Mg2Ta2O7 (P-1), at 300 K | ML-DFT (r2SCAN) | isotopically pure lattice thermal conductivity 4 W/(m K)
SrAl2AgAsSe6 (Cccm), (011) surface | ML-r2SCAN+rVV10 | surface energy 0.4 J/m2
P63mc AlN(11-20) on Pbam Ca2SnO4(010) | ML-r2SCAN+rVV10 with HSE06 band edges | valence offset (film less substrate) 1.0 eV
amorphous Ta47Si21Te19Bi13 oxide | ML-r2SCAN+rVV10 (remark: a learned potential made the glass) | density 6.2 g/cm³
CaSiTeO6 (P312) | ML-DFT (r2SCAN) | static dielectric constant 9
BiOI monolayer/NiTe2 interface | ML-r2SCAN+rVV10 | unrelaxed work of separation 0.2 J/m²
Fe2MnN2 (C2/m) | ML-hybrid DFT (HSE06) | predicted band gap 0.0 eV
silicon aluminum oxynitride glass (Si0.83Al0.17O0.822N0.729) | ML-r2SCAN+rVV10 (remark: a learned potential made the glass) | density 2.8 g/cm³
Zr3ScC2ON (Pm), (111)-oriented surface | ML-DFT (r2SCAN) | surface energy 1.7 J/m2
CdSrB12O8N8 (C2), temperature: 300 | ML-DFT (r2SCAN) | mean lattice thermal conductivity with one isotope of each element at 300 K by the Boltzmann equation in r2SCAN 9 W/(m K)
FeTaSeS3 (P4mm) | ML-r2SCAN+rVV10 | formation energy -0.7 eV/atom
Cr9V5Nb6 (Cmcm) | ML-DFT (r2SCAN) | bulk modulus 174 GPa
C12H8O4Pb (C2/c), at 300 K | ML-DFT (r2SCAN) | isotopically pure lattice thermal conductivity 1.3 W/(m K)
Ni0.46Ca0.29Ta0.25 glass (ρ = 2.745 g/cm³) | ML-DFT (r2SCAN) (remark: a learned potential made the glass) | static dielectric constant 16
PtBa3O5 (Immm) | ML-DFT (r2SCAN) (remark: without LO-TO splitting) | highest zone-center phonon 645 cm-1
Fe9Ga4InSb3 (P1) | ML-r2SCAN, quasi-harmonic to first order | mean linear thermal expansion at 300 K by r2SCAN 14 10⁻⁶/K